# Predictions of a model fitted to DFT for materials that may not exist (not calculations)

When Zn2Pd12Rh3Pb (Pm-3m) is calculated with ML-PBEsol, the theoretical density is 12.1 g/cm³. We ran ML-r2SCAN on cubic nickel palladium silicide Ni2PdSi (Fm-3m) and found that its theoretical density is 8.97 g/cm³. We ran ML-r2SCAN on tetragonal Ba7 F3 I21 Tl1 (P4bm) and found that its theoretical density is 4.92 g/cm³. When Ni3CuAs3 (R-3m) is calculated with ML-r²SCAN+rVV10, the theoretical density is 7.82 g/cm³. We ran ML-r²SCAN+rVV10 on CrAlSn3N4 (P1) and found that its theoretical density is 6.07 g/cm³. We ran ML-r²SCAN+rVV10 on monoclinic Li1 O5 Ti1 V1 (P2_1/c) and found that its theoretical density is 3.41 g/cm³. We ran ML-r2SCAN on cubic Fe-Nb compound Fe3Nb5 (Im-3m) and found that its theoretical density is 8.49 g/cm³. We ran ML-r2SCAN on Y2InAs (Cmcm) and found that its theoretical density is 5.72 g/cm³.